compound & space group & system & theory & remark & result \\
\hline
Al$_2$Ba$_3$F$_{12}$ & Pnnm & oxygen-for-fluorine substitution (O$_{\mathrm{F}}$) & ML-r2SCAN with HSE06 band edges & further charges may be stable & (0/1−) acceptor level above the valence band 3.46 eV \\
Ca$_7$O$_{10}$Y$_2$ & C2/m & - & ML-DFT-HSE06 & - & predicted E$_g$ 5.32 eV \\
Ti3SiC & Cmcm & (130) surface & ML-RPBE & - & DFT (RPBE) adsorption energy for H* -1.13 eV \\
Be$_4$CdTe$_5$ & I$\bar{4}$m2 & iridium-for-beryllium substitution (Ir$_{\mathrm{Be}}$) & an ML model of the study of a defect (r2SCAN+rVV10, against HSE06's band edges) & further charges may be stable & defect formation energy E$_f$ (E$_F$ at midgap, most favorable chemical potentials) 1.75 eV \\
F$_2$KNbO$_2$ & P2$_1$/m & - & ML-r2SCAN and HSE06 & - & high-frequency relative permittivity 2.89 \\
β-Ga$_{1.25}$Al$_{0.75}$O$_3$/β-Al$_{0.5}$In$_{0.25}$Ga$_{1.25}$O$_3$ heterojunction (substrate: β-In$_{0.25}$Ga$_{1.75}$O$_3$(001)) & - & - & an ML model of a dielectric-dependent hybrid with spin–orbit coupling & this method failed a lab check & conduction band offset of β-Al$_{0.5}$In$_{0.25}$Ga$_{1.25}$O$_3$ with respect to β-Al$_{0.75}$Ga$_{1.25}$O$_3$ -0.39 eV \\
Ni$_2$ScZn$_4$ & I4/mmm & - & ML-DFT-r2SCAN & - & B$_0$ 126 GPa \\
C18H26N2O10P2 & P-1 & interstitial O & ML-DFT-HSE06 & further charges may be stable & (1+/0) donor level above the valence band 0.70 eV \\